Surrogate-model predictions

anti-ThCr2Si2-type Gd2BiO2(001) on orthorhombic Sb2S3(100) by ML-r2SCAN+rVV10 (remark: this method failed a lab check: work of separation) -> work of separation 2.47 J/m2
hexagonal YB2(10-11) on cubic CsH(100) by ML-r2SCAN+rVV10 (remark: this method failed a lab check: work of separation) -> work of separation 0.75 J/m2
orthorhombic SrGd2O4(001) on fluorite CaF2(111) by ML-r2SCAN+rVV10 -> work of separation 0.67 J/m2
cubic Nb3Sn(110) on perovskite NdRhO3(100) by ML-r2SCAN+rVV10 (remark: this method failed a lab check: work of separation) -> work of separation 5.05 J/m2